Rough figures, taken from calculations and perturbed at random

When a Ca atom occupying a Ga site next to substitutional P on the N sublattice in wurtzite GaN (space group P63mc) is calculated with approximate HSE06 (remark: Ca_Ga–P_N(+5) can rearrange into a lower defect; Ca_Ga–P_N(+5) may not be converged; Ca_Ga–P_N can rearrange into a lower defect), the transition level above valence band (+5/+1) is 0.16 eV.
When a complex of a C_O substitution and a F_i interstitial in monoclinic ZrO2 (space group P21/c) is calculated with approximate HSE06 (remark: C_O–F_i(+4) can rearrange into a lower defect; C_O–F_i(+3) can rearrange into a lower defect; C_O–F_i can rearrange into a lower defect), the location of ε(+4/+3) above the valence band edge is 1.94 eV.